Machine-learning estimates, not calculations

estimated r2SCAN+rVV10 run on hafnium carbide (100) (Fm-3m) on ScPt3(100) (Pm-3m) finished: work of separation = 2.85 J m⁻²
estimated r2SCAN+rVV10 run on 4H-type silicon carbide (11−20)/cerium(001) interface (remark: this method failed its lab check) finished: work of separation = 3.23 J m⁻²
estimated r2SCAN+rVV10 run on tungsten diselenide (0001) (P6_3/mmc) on Sb2TeSe2(0001) (R3m) finished: work of separation = 0.28 J m⁻²
estimated r2SCAN+rVV10 run on Cmcm NbB(010) on P4/mbm KAlF4(001) (remark: this method failed a lab check: work of separation) finished: work of separation = 0.15 J m⁻²
estimated r2SCAN+rVV10 run on Pd7Se2(001) (P2_1/c) on PdGa(100) (P2_13) finished: work of separation = 2.6 J m⁻²
estimated r2SCAN+rVV10 run on Nb3Si(110) (P4_2/n) on NdZn(110) (Pm-3m) finished: work of separation = 2.98 J m⁻²
estimated r2SCAN+rVV10 run on vanadium aluminum carbide (10-10) (P6_3/mmc) on tantalum pentoxide (110) (C2/c) (remark: this method failed a lab check: work of separation) finished: work of separation = 1.35 J m⁻²
estimated r2SCAN+rVV10 run on NbIr3(111) (Pm-3m) on niobium ditelluride (20-1) (C2/m) finished: work of separation = 1.89 J m⁻²
estimated r2SCAN+rVV10 run on C54-type titanium disilicide (010)/aluminum(001) interface (remark: this method has passed no lab check, and failed one on pairs that react) finished: work of separation = 2.58 J m⁻²
estimated r2SCAN+rVV10 run on MgAu(110) (Pm-3m) on CuBS2(101) (I-42d) (remark: this method failed a lab check: work of separation) finished: work of separation = 1.37 J m⁻²
estimated r2SCAN+rVV10 run on Fd-3m Si(100) on Fm-3m Li2S(110) finished: work of separation = 1.06 J m⁻²
estimated r2SCAN+rVV10 run on C2/m Ni3Sn4(100) on P-3m1 PtSe2(0001) finished: work of separation = 1.27 J m⁻²
estimated r2SCAN+rVV10 run on silicon disulfide (100) (Ibam) on barium nickelate (10-10) (P6_3/mmc) finished: work of separation = 0.17 J m⁻²
estimated r2SCAN+rVV10 run on silver thiophosphate (100) (Pmn2_1) on tristrontium silicate (101) (P4/ncc) finished: work of separation = 1.01 J m⁻²
estimated r2SCAN+rVV10 run on ruthenium(0001) (P6_3/mmc) on nickel monosilicide (001) (Pnma) finished: work of separation = 4.2 J m⁻²
estimated r2SCAN+rVV10 run on Pm-3m YMg(100) on R-3m CaGa2As2(10-14) (remark: this method failed a lab check: work of separation) finished: work of separation = 2.06 J m⁻²
estimated r2SCAN+rVV10 run on Nb5Te4(110) (I4/m) on magnesium(10-10) (P6_3/mmc) finished: work of separation = 0.79 J m⁻²
estimated r2SCAN+rVV10 run on tin(110) (I4_1/amd) on CaCd2P2(10-11) (P-3m1) (remark: this method failed a lab check: work of separation) finished: work of separation = 0.67 J m⁻²
estimated r2SCAN+rVV10 run on Pm-3m MgAg(110) on Fm-3m CaF2(110) (remark: this method failed a lab check: work of separation) finished: work of separation = 0.7 J m⁻²
estimated r2SCAN+rVV10 run on I41/amd Sn(100) on I4/mmm Mn2Au(001) finished: work of separation = 2.4 J m⁻²
estimated r2SCAN+rVV10 run on platinum digermanide (101) (Pnnm) on CuAu(101) (P4/mmm) finished: work of separation = 2.18 J m⁻²
estimated r2SCAN+rVV10 run on yttrium oxyfluoride (0001) (R-3m) on BaPdS2(110) (Cmcm) finished: work of separation = 0.3 J m⁻²
estimated r2SCAN+rVV10 run on dimolybdenum boride (211) (I4/mcm) on bismuth oxyiodide (001) (P4/nmm) (remark: this method failed a lab check: work of separation) finished: work of separation = 0.75 J m⁻²
estimated r2SCAN+rVV10 run on molybdenum mononitride (10-10) (P6_3mc) on BaMoO3(100) (Pm-3m) finished: work of separation = 3.28 J m⁻²
estimated r2SCAN+rVV10 run on P-3m1 Ti2O(0001) on P3121 GeO2(10-10) (remark: this method failed a lab check: work of separation) finished: work of separation = 5.2 J m⁻²
estimated r2SCAN+rVV10 run on PrCd(111) (Pm-3m) on YMg(111) (Pm-3m) finished: work of separation = 2.41 J m⁻²
estimated r2SCAN+rVV10 run on gold(111) (Fm-3m) on Ag3Sn(100) (Pmmn) finished: work of separation = 2.32 J m⁻²
estimated r2SCAN+rVV10 run on molybdenum digermanide (101) (Pnma) on LuPd(100) (Pm-3m) finished: work of separation = 3.57 J m⁻²
estimated r2SCAN+rVV10 run on P42/mnm CoGa3(001) on I41/amd YSi2(001) finished: work of separation = 3.01 J m⁻²
estimated r2SCAN+rVV10 run on Cmcm ScSi(111) on P63/mcm Y5Si3(10-10) finished: work of separation = 2.44 J m⁻²
estimated r2SCAN+rVV10 run on copper tantalum telluride (110) (P-43m) on Cu2CdSiTe4(110) (I-42m) finished: work of separation = 0.56 J m⁻²
estimated r2SCAN+rVV10 run on P-3m1 Ag2BaS2(0001) on F-43m GaP(110) finished: work of separation = 0.69 J m⁻²